Surrogate-model predictions

ML-predicted r²SCAN+rVV10 gives Ti$_5$Te$_4$(100) grown on TaN(10$\bar{1}$1) [P$\bar{6}$m2] a work of separation of 1.66 J/m².

ML-predicted r²SCAN+rVV10 predicts that AlF$_3$(10$\bar{1}$4) grown on Li$_2$AgSb(110) has a work of separation of 1.03 J/m².

ML-predicted r²SCAN+rVV10 predicts that Si(111) grown on RbLuS$_2$(0001) has a work of separation of 0.35 J/m².

ML-predicted r²SCAN+rVV10 predicts that In(101) grown on CrSb(0001) has a work of separation of 1.24 J/m².

ML-predicted r²SCAN+rVV10 predicts that Ti$_3$Se$_4$(10$\bar{1}$0) grown on Ni$_3$B(001) has a work of separation of 2.31 J/m².

ML-predicted r²SCAN+rVV10 predicts that Fm-3m Ir(111) on I-42d CuInS2(110) (remark: this method failed a lab check: work of separation) has a work of separation of 1.86 J/m².

ML-predicted r²SCAN+rVV10 gives P4mm BaTiO3(100) on Cmcm AgCuS(010) a work of separation of 0.55 J/m².

ML-predicted r²SCAN+rVV10 predicts that CaTiO$_3$(001) grown on CsBr(110) has a work of separation of 0.41 J/m².

ML-predicted r²SCAN+rVV10 predicts that MgAg(111) grown on ZrS$_2$(0001) (remark: this method failed a lab check: work of separation) has a work of separation of 1.11 J/m².

ML-predicted r²SCAN+rVV10 gives Au(111) grown on Ag$_4$SiO$_4$(111) (remark: this method failed a lab check: work of separation) a work of separation of 1.28 J/m².

ML-predicted r²SCAN+rVV10 predicts that TiRu(100) grown on Ni$_3$P(100) has a work of separation of 5.15 J/m².

ML-predicted r²SCAN+rVV10 gives Nb$_2$C(100) grown on VB(010) a work of separation of 4.88 J/m².

ML-predicted r²SCAN+rVV10 predicts that Fm-3m PbS(110) on I-42d CuAlSe2(101) has a work of separation of 0.7 J/m².

ML-predicted r²SCAN+rVV10 predicts that ScSb(100) grown on ThNi$_2$(0001) has a work of separation of 2.45 J/m².

ML-predicted r²SCAN+rVV10 predicts that the interface between Hf(0001) and TiSi-ended Ti$_5$Si$_3$(0001) (Mn5Si3 type) (remark: this method has passed no lab check, and failed one on pairs that react) has a work of separation of 3.69 J/m².

ML-predicted r²SCAN+rVV10 gives HfB$_{12}$(100) grown on ZrSi(010) a work of separation of 3.54 J/m².

ML-predicted r²SCAN+rVV10 predicts that VB(001) grown on ZrSi$_2$(021) has a work of separation of 3.77 J/m².

ML-predicted r²SCAN+rVV10 gives trigonal Si$_3$N$_4$(10$\bar{1}$0) grown on AlAs(110) a work of separation of 2.04 J/m².

ML-predicted r²SCAN+rVV10 gives Ti$_3$O(10$\bar{1}$1) grown on TmAu(110) a work of separation of 2.84 J/m².

ML-predicted r²SCAN+rVV10 gives the interface between Rh(001) and OsB$_2$(110) (ruthenium diboride type) (remark: this method has passed no lab check, and failed one on pairs that react) a work of separation of 4.81 J/m².

ML-predicted r²SCAN+rVV10 predicts that hexagonal YSi$_2$(10$\bar{1}$1) grown on VB(010) has a work of separation of 3.55 J/m².

ML-predicted r²SCAN+rVV10 gives Pt(100) grown on CrSb(10$\bar{1}$0) a work of separation of 3.49 J/m².

ML-predicted r²SCAN+rVV10 predicts that Im-3m Ta(100) on P63/mmc Pt2Si3(10-10) has a work of separation of 4.19 J/m².

ML-predicted r²SCAN+rVV10 gives cubic TaN(100) grown on Hf$_5$Ge$_3$(10$\bar{1}$0) a work of separation of 3.48 J/m².